| Crystal | Symmetry | Method | Remark | Result |
|---|---|---|---|---|
| RbNa2AgO2 | Pnnm | ML-hybrid DFT (HSE06) | - | predicted band gap 3.2 eV |
| MnAl3N4 (10-10) | P3m1 | ML-DFT (r2SCAN) | - | work function 4.4 eV |
| P4132 Ta3Al2C(100) on P21/c Ca3WO6(001) | - | ML-r²SCAN+rVV10 | this method failed a lab check | work of separation 2.5 J/m² |
| amorphous Sb20S2Se66Te12 | - | ML-r²SCAN+D3 | a learned potential made the glass | predicted gap without tail states 1.0 eV |
| Sr2Cu(AsO4)2 | C2/m | ML-hybrid DFT (HSE06) | - | electronic permittivity 2.8 |
| Ge6O | P-31m | ML-DFT (r2SCAN) | - | resistivity at 300 K 51 μΩ cm |
| BiSb7(PO4)8 | Cm | ML-r²SCANh | - | predicted band gap 4.8 eV |
| Ba3BiP6Pd2Au12 | R3m | ML-DFT (r2SCAN) | - | shear modulus 20 GPa |
| GeSi2Se6 | Fdd2 | ML-DFT (r2SCAN) | - | mean lattice thermal conductivity with one isotope of each element at 300 K by the Boltzmann equation in r2SCAN 0.8 W/(m K) |
| Al2O3(0001) (R-3c) on a ZnGeO3(0001) (R-3) substrate | - | ML-r²SCAN+rVV10 with HSE06 band edges | - | valence offset (film less substrate) 0.3 eV |
| Sr2Ni3CuGe4 (100) | P-4m2 | ML-DFT (r2SCAN) | - | adsorption energy of H by r2SCAN -0.5 eV |
| Sn(110) (I4_1/amd)/Zr2N2S(0001) (P6_3/mmc) interface | - | ML-r²SCAN+rVV10 with HSE06 band edges | this method failed a lab check | electron barrier 0.0 eV |